Values estimated by a neural network for known or invented materials.

When an As-on-Si substitution (As_{Si}) in NaCaSiO3(OH) (space group P2_1, #4) (Δμ at the growth limit of lowest defect ΔH_f) is calculated with ML-r2SCAN with HSE06 band edges (remark: further charges may be stable), the ΔE_f(q = +1) with the Fermi energy at the VBM is -2.32 eV.
When a Sb-on-Ge substitution (Sb_{Ge}) in CdGeP2 (cadmium germanium phosphide) (space group I-42d, #122) (Δμ at the growth limit of lowest defect ΔH_f) is calculated with ML-r2SCAN with HSE06 band edges (remark: further charges may be stable), the ΔE_f(q = +1) with the Fermi energy at the VBM is 0.29 eV.
When F on O's site in B6O (space group R-3m) (in the growth that favours it most) is calculated with ML-r2SCAN with HSE06 band edges (remark: further charges may be stable), the ΔE_f(q = +1) with the Fermi energy at the VBM is 0.46 eV.
When In on Cd's site in MgCd7Te8 (space group F-43m) (in the growth that favours it most) is calculated with ML-r2SCAN+rVV10 with HSE06 band edges (remark: further charges may be stable), the ΔE_f(q = +1) with the Fermi energy at the VBM is -0.89 eV.
We ran ML-r2SCAN+rVV10 with HSE06 band edges on Si on Cd's site in MgCdSe2 (space group P3m1) (in the growth that favours it most) (remark: further charges may be stable) and found that its ΔE_f(q = +1) with the Fermi energy at the VBM is 0.28 eV.
We ran ML-r2SCAN+rVV10 with HSE06 band edges on a Na-on-Se substitution (Na_{Se}) in La3CuGeSe7 (space group P6_3, #173) (Δμ at the growth limit of lowest defect ΔH_f) (remark: further charges may be stable) and found that its ΔE_f(q = +1) with the Fermi energy at the VBM is 0.64 eV.
We ran ML-r2SCAN with HSE06 band edges on a Hf-on-Sc substitution (Hf_{Sc}) in Sc4In2O9 (space group P-3c1, #165) (Δμ at the growth limit of lowest defect ΔH_f) (remark: further charges may be stable) and found that its ΔE_f(q = +1) with the Fermi energy at the VBM is -3.24 eV.
When a F-on-O substitution (F_{O}) in ordered In0.25Ga1.75O3 (space group P-1, #2) (Δμ at the growth limit of lowest defect ΔH_f) is calculated with ML-r2SCAN with HSE06 band edges (remark: further charges may be stable), the ΔE_f(q = +1) with the Fermi energy at the VBM is -2.83 eV.
We ran ML-r2SCAN with HSE06 band edges on a Pt-on-Sr substitution (Pt_{Sr}) in SrHfO3 (strontium hafnate) (space group R-3c, #167) (Δμ at the growth limit of lowest defect ΔH_f) (remark: further charges may be stable) and found that its ΔE_f(q = +1) with the Fermi energy at the VBM is 0.17 eV.
We ran ML-r2SCAN with HSE06 band edges on Zn vacancy in MgZn2S3 (space group I-4m2) (in the growth that favours it most) (remark: further charges may be stable) and found that its ΔE_f(q = +1) with the Fermi energy at the VBM is 2.36 eV.
When a Pr-on-Cd substitution (Pr_{Cd}) in ordered Mg0.25Cd0.5Zn0.25Se (space group I-4, #82) (Δμ at the growth limit of lowest defect ΔH_f) is calculated with ML-r2SCAN+rVV10 with HSE06 band edges (remark: further charges may be stable), the ΔE_f(q = +1) with the Fermi energy at the VBM is -0.27 eV.
We ran ML-r2SCAN with HSE06 band edges on a La-on-Ba substitution (La_{Ba}) in Ba4Sn3O10 (space group I4/mmm, #139) (Δμ at the growth limit of lowest defect ΔH_f) (remark: further charges may be stable) and found that its ΔE_f(q = +1) with the Fermi energy at the VBM is -2.85 eV.
We ran ML-r2SCAN with HSE06 band edges on a Si-on-Al substitution (Si_{Al}) in Al2S3 (aluminum sulfide) (space group R-3c, #167) (Δμ at the growth limit of lowest defect ΔH_f) (remark: further charges may be stable) and found that its ΔE_f(q = +1) with the Fermi energy at the VBM is -0.93 eV.
When a F-on-S substitution (F_{S}) in argyrodite-type Ag7TaS6 (space group Pc, #7) (Δμ at the growth limit of lowest defect ΔH_f) is calculated with ML-r2SCAN with HSE06 band edges (remark: further charges may be stable), the ΔE_f(q = +1) with the Fermi energy at the VBM is -0.07 eV.
We ran ML-r2SCAN+rVV10 with HSE06 band edges on a Cl-on-S substitution (Cl_{S}) in CsLaSeS (space group R3m, #160) (Δμ at the growth limit of lowest defect ΔH_f) (remark: further charges may be stable) and found that its ΔE_f(q = +1) with the Fermi energy at the VBM is -2.08 eV.
We ran ML-r2SCAN with HSE06 band edges on S on N's site in SrCN2 (space group R-3m) (in the growth that favours it most) (remark: further charges may be stable) and found that its ΔE_f(q = +1) with the Fermi energy at the VBM is 1.37 eV.
We ran ML-r2SCAN with HSE06 band edges on a N-on-O substitution (N_{O}) in Sr4PtTi2O10 (space group Cmce, #64) (Δμ at the growth limit of lowest defect ΔH_f) (remark: further charges may be stable) and found that its ΔE_f(q = +1) with the Fermi energy at the VBM is 2.88 eV.
We ran ML-r2SCAN with HSE06 band edges on a Sb-on-Ge substitution (Sb_{Ge}) in Ag2ZnGeS4 (space group I-4, #82) (Δμ at the growth limit of lowest defect ΔH_f) (remark: further charges may be stable) and found that its ΔE_f(q = +1) with the Fermi energy at the VBM is -0.19 eV.
We ran ML-r2SCAN+rVV10 with HSE06 band edges on an Y-on-Cd substitution (Y_{Cd}) in ordered Hg0.25Cd0.75Se (space group Pmn2_1, #31) (Δμ at the growth limit of lowest defect ΔH_f) (remark: further charges may be stable) and found that its ΔE_f(q = +1) with the Fermi energy at the VBM is -0.04 eV.
When a N-on-O substitution (N_{O}) in Ga3O3(PO4) (space group R3m, #160) (Δμ at the growth limit of lowest defect ΔH_f) is calculated with ML-r2SCAN with HSE06 band edges (remark: further charges may be stable), the ΔE_f(q = +1) with the Fermi energy at the VBM is 1.54 eV.
When P on B's site in B2AsP (space group R3m) (in the growth that favours it most) is calculated with ML-r2SCAN with HSE06 band edges (remark: further charges may be stable), the ΔE_f(q = +1) with the Fermi energy at the VBM is 2.26 eV.
When a Ti-on-Bi substitution (Ti_{Bi}) in Bi2O3 (bismuth oxide) (space group P-42_1c, #114) (Δμ at the growth limit of lowest defect ΔH_f) is calculated with ML-r2SCAN with HSE06 band edges (remark: further charges may be stable), the ΔE_f(q = +1) with the Fermi energy at the VBM is -0.53 eV.
When C on N's site in Ga3O3N (space group R-3m) (in the growth that favours it most) is calculated with ML-r2SCAN with HSE06 band edges (remark: further charges may be stable), the ΔE_f(q = +1) with the Fermi energy at the VBM is 1.24 eV.
We ran ML-r2SCAN with HSE06 band edges on a N-on-S substitution (N_{S}) in Ag2SnSeS2 (space group Cc, #9) (Δμ at the growth limit of lowest defect ΔH_f) (remark: further charges may be stable) and found that its ΔE_f(q = +1) with the Fermi energy at the VBM is 3.97 eV.